Neural-network predictions for possibly hypothetical materials

| Compound | Method | Remark | Estimated Tauc gap [eV] |
|---|---|---|---|
| amorphous As27S32Ge19Te22 | ML-r²SCAN with HSE06's shift | a learned potential made the glass; this method failed a lab check | 1.10 |
| amorphous Hf44Al32Zr24 oxide | ML-r²SCAN with HSE06's shift | a learned potential made the glass; this method failed a lab check | 5.42 |
| amorphous 37.9In2O3-42.8SiO2-19.3SnO2 (mol%) | ML-r²SCAN with HSE06's shift | a learned potential made the glass; this method failed a lab check | 2.98 |
| amorphous 72.5SnO2-23.8HfO2-3.6In2O3 (mol%) | ML-r²SCAN with HSE06's shift | a learned potential made the glass; this method failed a lab check | 2.84 |
| amorphous 43.5SiO2-40.4MgO-12.4ZrO2-3.6B2O3 (mol%) | ML-r²SCAN with HSE06's shift | a learned potential made the glass; this method failed a lab check | 5.80 |
| amorphous 77.9SiO2-16.8CaO-5.3P2O5 (mol%) | ML-r²SCAN with HSE06's shift | a learned potential made the glass; this method failed a lab check | 7.10 |
| amorphous Ag31S16Pb39Se14 | ML-r²SCAN with HSE06's shift | a learned potential made the glass; this method failed a lab check | 1.11 |
| amorphous Lu0.76Nb0.13Hf0.11O1.225N0.306 | ML-r²SCAN with HSE06's shift | a learned potential made the glass; this method failed a lab check | 3.60 |